Approximate values: calculated results with some random noise added.

Next is the carbon–carbon complex (C(N)–C(N)) in h-boron nitride (P63/mmc), where approximate PBE0 puts the (1+/0) charge transition level above the VBM at 0.77 eV.
This section concerns the carbon–indium complex (C(O)–In(Ga)) in β-gallium oxide (C2/m), whose (0/1-) charge transition level above the VBM in approximate hybrid DFT (HSE06) is 3.9 eV.
We report the approximate PBE0 (2+/1+) charge transition level above the VBM for N on O's site next to Zr on Ga's site in β-Ga2O3 (C2/m) as about 2.23 eV.
Based on approximate hybrid DFT (HSE06), the (1+/1-) charge transition level above the VBM for the gallium–oxygen complex (Ga(Al)–O(N)) in wurtzite aluminum nitride is estimated at about 4.26 eV.
If you need the (2+/0) charge transition level above the VBM for the phosphorus–hydrogen complex (P(Si)–H(i)) in zircon-type ZrSiO4, approximate PBE0 gives about 4.86 eV.
As for the nitrogen–vacancy complex (N(C)–Vac(C)) in 3C-silicon carbide (F-43m), the (2+/1+) charge transition level above the VBM with approximate hybrid DFT (HSE06) comes out at 0.98 eV.
